Surrogate-model predictions

film of hexagonal Hf (0001) on cubic YPt3 (110) by estimated r2SCAN+rVV10 → W_sep 5.48 J m⁻²
film of cubic MgAg (110) on tetragonal HfSiO4 (110) by estimated r2SCAN+rVV10 (remark: this method failed a lab check: work of separation) → W_sep 0.83 J m⁻²